At the ML-r2SCAN+rVV10 level, InGe2Te4 in No. 5 shows a predicted band gap of 0.36 eV.
At the ML-HSE06 level, a (010)-oriented surface of CdMg4Te4Se in No. 44 (from the bulk band edges) shows an E_vac − E_VBM of 6.32 eV.